At the ML-r²SCAN level, Au4Ba7Eu2O3Se [No. 107] shows a hydrostatic bulk modulus of 41 GPa.

According to ML-r2SCAN+U, Lu2MnO6Zr [No. 14] has a hydrostatic bulk modulus of 159 GPa.

According to ML-r²SCAN, PtRh3Zn4 [No. 139] has a hydrostatic bulk modulus of 199 GPa.

According to ML-r²SCAN, Ru2Ni3Pt [Cmmm] has a hydrostatic bulk modulus of 257 GPa.

At the ML-r²SCAN level, AuS4SbSr [No. 74] shows a hydrostatic bulk modulus of 51 GPa.

According to ML-r²SCAN, B6Nb3Rh20 [No. 225] has a hydrostatic bulk modulus of 274 GPa.

At the ML-r²SCAN level, TmPdAu2 [P-1] shows a hydrostatic bulk modulus of 132 GPa.

At the ML-r²SCAN level, Cr3Rh2TaTe8 [No. 166] shows a hydrostatic bulk modulus of 73 GPa.

At the ML-r²SCAN level, Bi4F22PbSr [No. 139] shows a hydrostatic bulk modulus of 52 GPa.

According to ML-r²SCAN, NiRhTm [No. 74] has a hydrostatic bulk modulus of 160 GPa.

At the ML-r²SCAN level, Al2CoPt2Ti2V [No. 115] shows a hydrostatic bulk modulus of 186 GPa.

According to ML-r2SCAN+rVV10, As2K4Se9 [No. 15] has a hydrostatic bulk modulus of 16 GPa.

At the ML-r²SCAN level, OY4Zn5 [No. 6] shows a hydrostatic bulk modulus of 72 GPa.

According to ML-r²SCAN, Au2Ga6Ge3Sr2 [No. 107] has a hydrostatic bulk modulus of 64 GPa.

According to ML-r²SCAN, Au4Si2Sr [No. 65] has a hydrostatic bulk modulus of 99 GPa.

At the ML-r²SCAN level, MgN3Nd4Ni2RuSi4 [No. 160] shows a hydrostatic bulk modulus of 135 GPa.

At the ML-r2SCAN+U level, CsFeNa2O3 [No. 62] shows a hydrostatic bulk modulus of 59 GPa.

According to ML-r²SCAN, Al2Ba2La3Pd2Sn [No. 160] has a hydrostatic bulk modulus of 37 GPa.

According to ML-r²SCAN, Ge3V5 [No. 140] has a hydrostatic bulk modulus of 143 GPa.

At the ML-r²SCAN level, LaVPO [P4/nmm] shows a hydrostatic bulk modulus of 82 GPa.

At the ML-r²SCAN level, Au5Cu2Sc [No. 71] shows a hydrostatic bulk modulus of 137 GPa.

According to ML-r2SCAN+rVV10, AgBaCuGeS4 [No. 5] has a hydrostatic bulk modulus of 43 GPa.

According to ML-r2SCAN+rVV10, AgCdGaTe3 [Cm] has a hydrostatic bulk modulus of 46 GPa.

According to ML-r²SCAN, Zr2In3Au4 [P-3m1] has a hydrostatic bulk modulus of 109 GPa.